Estimates, from a fitted model

In what follows, the ML-estimated bandgap of In1.8Ga0.2HgSe4 [I-4] is taken as 1.44 electronvolts.

In what follows, the ML-estimated bandgap of InAs0.84P0.16 is taken as 0.39 electronvolts.

In what follows, the ML-estimated bandgap of Cs2Ag2Sb2Se5 is taken as 1.68 electronvolts.

In what follows, the ML-estimated bandgap of ZnPb0.03Sb0.97 is taken as 0.30 electronvolts.